{"formula": "amorphous Zr0.37La0.32Hf0.31O1.84", "xc": "ML-r2SCAN", "remark": "a learned potential made the glass", "ε(0)": 22.9}